Surrogate-model predictions

Crystal	Theory	Remark	Result
ZnSe(110)/BaSiF₆(112̄0) stack	ML-predicted r2SCAN+rVV10	-	separation work 0.2 J/m²
Ru(0001)/ZnSe(111)A stack	ML-predicted r2SCAN+rVV10	this method failed a lab check: work of separation	separation work 1.62 J/m²
NdGa₂(101̄2)/cubic PbTiO₃(110) stack	ML-predicted r2SCAN+rVV10	this method failed a lab check: work of separation	separation work 2.17 J/m²
I-42d ZnSiAs2(100) on I4/mmm K2MgH4(001)	ML-predicted r2SCAN+rVV10	-	separation work 0.45 J/m²
Sr₂TiO₄(001)/LiI(100) stack	ML-predicted r2SCAN+rVV10	-	separation work 0.37 J/m²
W(110) on B-terminated MgB₂(0001)	ML-predicted r2SCAN+rVV10	this method has passed no lab check, and failed one on pairs that react	ideal work of separation (W_sep) 6.46 J/m²
Ir₃Ge₇(100)/LaCuO₃(011̄2) stack	ML-predicted r2SCAN+rVV10	-	separation work 3.05 J/m²
Pt(100)/monoclinic MoO₂(101̄) stack	ML-predicted r2SCAN+rVV10	-	separation work 2.02 J/m²